Surrogate-model predictions

estimated r2SCAN predicts that the -1 state of Cl(Si) diffusing via V(Si) in SiC [P63mc] (4H) has a diffusion barrier of 4.78 eV.